{"formula": "KCe2Cl4F3", "sg": "Cmmm", "xc": "ML-r2SCAN+U", "electron effective mass [m₀]": 33}
{"formula": "PrOBr (001)/CuInSe2 (110) heterostructure", "xc": "ML-r2SCAN+rVV10 with HSE06 band edges", "remark": "4f levels left out", "valence band discontinuity ΔE_v (positive if higher in the film) [eV]": -2.31}
{"formula": "monoclinic ordered CdGeAs0.5P1.5", "sg": "C2, No. 5", "case": "temperature: 300", "xc": "ML-r²SCAN", "κ_L (avg., isotopically pure, 300 K, r2SCAN-BTE) [W/m-K]": 11.0}
{"formula": "hexagonal FeAlMn5Sr2Si", "sg": "P6_3mc, No. 186", "xc": "ML-r²SCAN", "formation energy [eV per atom]": -0.10}
{"formula": "rhombohedral Ca2CsAs", "sg": "R-3m, No. 166", "xc": "ML-r2SCAN+rVV10, from the Fermi surface", "direction-averaged plasma frequency [eV]": 1.71}
{"formula": "orthorhombic AlMg2SbN4", "sg": "Pmn2_1, No. 31", "case": "antisite Mg on the Al sublattice", "xc": "ML-HSE", "remark": "further charges may be stable", "(0/−) thermodynamic transition level above the valence band edge [eV]": 0.68}
{"formula": "La2Rh4GeP3", "sg": "P-4m2", "xc": "ML-r²SCAN", "remark": "without LO-TO splitting", "highest phonon wavenumber at q = 0 (without LO–TO splitting) [1/cm]": 338}
{"formula": "orthorhombic GdYbLa2O6(001) slab", "sg": "Pnma, No. 62", "xc": "ML-r²SCAN", "ionization energy [eV]": 4.47}
{"formula": "melt-quenched amorphous P0.43Nb0.35Si0.22O2.39", "xc": "ML-r2SCAN with HSE06's shift", "remark": "a learned potential made the glass; this method failed a lab check", "estimated Tauc bandgap E_g [eV]": 4.36}
{"formula": "triclinic CuLiNaS2O8", "sg": "P-1, No. 2", "xc": "ML-r2SCAN+U", "estimated E_g [eV]": 2.47}
{"formula": "PbZrxSn1−xO3 (x = 0.25)/CaSnO3 heterostructure on a (001) BiAl0.25Sc0.75O3 substrate", "xc": "an ML model of a dielectric-dependent hybrid with spin–orbit coupling", "remark": "this method failed a lab check", "conduction band discontinuity ΔE_c (positive if higher in the second layer) [eV]": 0.21}
{"formula": "amorphous Ge12Sb7Te67S14 (at.%)", "xc": "ML-HSE", "remark": "a learned potential made the glass", "estimated bandgap without tail states [eV]": 1.35}
{"formula": "hexagonal CuK5P2", "sg": "P6_3/mmc, No. 194", "case": "K vacancy, in the growth that favours it most", "xc": "ML-r2SCAN+rVV10 with HSE06 band edges", "remark": "further charges may be stable", "defect formation energy E^f for a mid-gap Fermi level [eV]": 0.57}
{"formula": "NaMgScWO6", "sg": "R3", "case": "Zr on Sc's site", "xc": "ML-HSE", "remark": "further charges may be stable", "(+/0) thermodynamic transition level above the valence band edge [eV]": 4.08}
{"formula": "cubic Zr4AlSe8", "sg": "F-43m, No. 216", "xc": "ML-r²SCAN", "Drude plasma frequency [eV]": 1.92}
{"formula": "CoGa3–Cd2SeTe (001) interface", "xc": "ML-r²SCAN", "interface energy [J m⁻²]": 0.68}
{"formula": "BiScO3/CaSnO3 heterostructure on a (001) BaTiO3 substrate", "xc": "an ML model of a dielectric-dependent hybrid with spin–orbit coupling", "remark": "this method failed a lab check", "conduction band discontinuity ΔE_c (positive if higher in the second layer) [eV]": -0.29}
{"formula": "triclinic O5H2ZnN5", "sg": "P-1, No. 2", "xc": "ML-r2SCAN+rVV10", "electron effective mass [m₀]": 12.2}
{"formula": "trigonal CuPdC(0001) slab", "sg": "P-3, No. 147", "xc": "ML-GGA-PBEsol", "electron work function [eV]": 4.83}
{"formula": "orthorhombic Bi6Mg7Ba14Sb3N6(001) slab", "sg": "Cmmm, No. 65", "xc": "ML-r2SCAN+rVV10", "E_surf [J m⁻²]": 0.58}
{"formula": "tetragonal AlGa2V(001) slab", "sg": "I-4m2, No. 119", "xc": "ML-RPBE", "*CO adsorption energy ΔE from RPBE [eV]": -1.33}
{"formula": "rhombohedral CaBrRhO6", "sg": "R3m, No. 160", "case": "at 300 K", "xc": "ML-r²SCAN", "isotopically pure lattice thermal conductivity [W/m-K]": 6.4}
{"formula": "tetragonal Au3BaSi", "sg": "P4/nmm, No. 129", "case": "neutral Ba vacancy, Ba-rich", "xc": "ML-r²SCAN", "formation energy E_f [eV]": 3.38}
{"formula": "Y2C (0001) with a PbSe (100) overlayer", "xc": "ML-r2SCAN+rVV10", "remark": "this method failed a lab check", "separation work [J m⁻²]": 2.28}
{"formula": "CsK7Hf4Cu8Te16", "sg": "P1", "xc": "ML-r²SCAN", "incompressibility [GPa]": 19.7}
{"formula": "InBS3", "sg": "Cmc21", "case": "interstitial S, in the growth that favours it most", "xc": "ML-r2SCAN+rVV10 with HSE06 band edges", "remark": "further charges may be stable", "defect formation energy E^f for a mid-gap Fermi level [eV]": 1.54}
{"formula": "orthorhombic GaCa", "sg": "Cmcm, No. 63", "case": "gallium–calcium anti-site defect pair, charge: 0", "xc": "ML-r²SCAN", "site-exchange energy for two neighboring atoms [eV]": 2.80}
{"formula": "amorphous Ge15Si8Se56Te21", "xc": "an ML model of a learned potential", "specific mass [g/cm^3]": 4.15}
{"formula": "tetragonal YSi2 (101) contact on Mg4Nb2O9 (0001)", "xc": "ML-r2SCAN+rVV10 with HSE06 band edges", "remark": "this method failed a lab check", "n-type barrier height [eV]": 0.87}
{"formula": "monoclinic AuAg2Ca", "sg": "P2_1/c, No. 14", "xc": "ML-r²SCAN", "incompressibility [GPa]": 70}
{"formula": "HfMo2–CdS (0001) interface", "xc": "ML-r2SCAN with HSE06 band edges", "remark": "this method failed a lab check", "n-type barrier height [eV]": -0.24}
{"formula": "amorphous W65Nb9Zr5B21 (at.%)", "xc": "ML-r²SCAN", "remark": "a learned potential made the glass; the modulus is about 15% above a fully relaxed glass's", "Young's modulus [GPa]": 238}